Estimates, from a fitted model

Table. ML-estimated enthalpy of formation [eV atom⁻¹].
Cs₂LiLuCl₆, -2.5
Ca2Ni2Sb2O (P63/mmc), -1.2
BeN, -0.9
Rb₂In₄Te₇, -0.65
ZnH₈C₄Se₂O₁₂F₆, -1.3
InTiCo₂, -0.35
La₂Au, -0.56
Lu₅Pb₃, -0.62